At the ML-DFT-HSE06 level, the (211) surface of CdIn2S4 [Fd-3m] (from the bulk band edges) shows an E_vac − E_VBM of 7.20 eV.